Machine-learning estimates, not calculations

At the surrogate r2SCAN+rVV10 level, orthorhombic ZrTe$_{5}$ (010)/hexagonal TaSi$_{2}$ (10$\bar{1}$0) shows an interface separation energy of 1.27 J m-2. At the surrogate r2SCAN+rVV10 level, Cu3Au-type HfIr$_{3}$ (100)/cubic YMg (100) shows an interface separation energy of 4.76 J m-2. At the surrogate r2SCAN+rVV10 level, hexagonal MgB$_{2}$ (10$\bar{1}$0)/orthorhombic CoB (001) shows an interface separation energy of 4.91 J m-2. At the surrogate r2SCAN+rVV10 level, hexagonal LiPd (10$\bar{1}$1)/monoclinic CuAl (10$\bar{1}$) shows an interface separation energy of 2.69 J m-2. According to surrogate r2SCAN+rVV10, Pm-3m ErMg(110) on Fm-3m VN(100) has an interface separation energy of 2.51 J m-2. According to surrogate r2SCAN+rVV10, orthorhombic ZrPtGe (001)/tetragonal TaAs (103) has an interface separation energy of 2.33 J m-2. According to surrogate r2SCAN+rVV10, P-3m1 TiTe2(0001) on R-3c Ga2O3(0001) (remark: this method failed a lab check: work of separation) has an interface separation energy of 0.37 J m-2. At the surrogate r2SCAN+rVV10 level, I4/mmm In(101) on Fm-3m Al(100) shows an interface separation energy of 1.29 J m-2. At the surrogate r2SCAN+rVV10 level, P63/mmc MoTe2(0001) on R-3m KLaO2(0001) shows an interface separation energy of 0.27 J m-2. At the surrogate r2SCAN+rVV10 level, hexagonal Re (10-10) grown on orthorhombic Ag2BaSnSe4 (001) (remark: this method failed a lab check: work of separation) shows an interface separation energy of 2.15 J m-2. According to surrogate r2SCAN+rVV10, tetragonal MoB (001)/cubic SrHg (100) has an interface separation energy of 2.25 J m-2. According to surrogate r2SCAN+rVV10, orthorhombic VB (001)/cubic CsH (100) (remark: this method failed a lab check: work of separation) has an interface separation energy of 0.77 J m-2. At the surrogate r2SCAN+rVV10 level, orthorhombic Pd$_{7}$Se$_{4}$ (010)/trigonal Ag$_{2}$BaS$_{2}$ (10$\bar{1}$1) (remark: this method failed a lab check: work of separation) shows an interface separation energy of 1.18 J m-2. At the surrogate r2SCAN+rVV10 level, MgCu2-type HfMo$_{2}$ (110)/cubic CsF (110) (remark: this method failed a lab check: work of separation) shows an interface separation energy of 0.94 J m-2. At the surrogate r2SCAN+rVV10 level, Al(001) on Ti5Si3(10−10) (Mn5Si3 structure) (remark: this method has passed no lab check, and failed one on pairs that react) shows a work of interfacial separation per unit area of 2.81 J m-2. According to surrogate r2SCAN+rVV10, orthorhombic PdSe$_{2}$ (001)/hexagonal WSe$_{2}$ (0001) has an interface separation energy of 0.35 J m-2. According to surrogate r2SCAN+rVV10, hexagonal Co (10$\bar{1}$1)/face-centered cubic Pt (110) has an interface separation energy of 4.34 J m-2. According to surrogate r2SCAN+rVV10, hexagonal Mg (0001)/rhombohedral La$_{4}$Ti$_{3}$O$_{12}$ (10$\bar{1}$4) (remark: this method failed a lab check: work of separation) has an interface separation energy of 0.84 J m-2. According to surrogate r2SCAN+rVV10, hexagonal VP (10$\bar{1}$0)/cubic RuTe$_{2}$ (100) (remark: this method failed a lab check: work of separation) has an interface separation energy of 1.32 J m-2. According to surrogate r2SCAN+rVV10, CsCl-type HoRh (100)/face-centered cubic Pb (111) has an interface separation energy of 2.47 J m-2. According to surrogate r2SCAN+rVV10, Y(0001) on MgF2(110) (rutile structure) (remark: this method failed a lab check: a work of adhesion's change between two substrates) has a work of interfacial separation per unit area of 0.96 J m-2. According to surrogate r2SCAN+rVV10, body-centered cubic V (100)/hexagonal perovskite Ba$_{5}$Ta$_{4}$O$_{15}$ (0001) (remark: this method failed a lab check: work of separation) has an interface separation energy of 1.37 J m-2. At the surrogate r2SCAN+rVV10 level, tetragonal MoO$_{2}$ (101)/trigonal V$_{6}$C$_{5}$ (0001) shows an interface separation energy of 3.33 J m-2. At the surrogate r2SCAN+rVV10 level, corundum-type Cr$_{2}$O$_{3}$ (10$\bar{1}$1)/wolframite-type ZnWO$_{4}$ (010) shows an interface separation energy of 0.8 J m-2.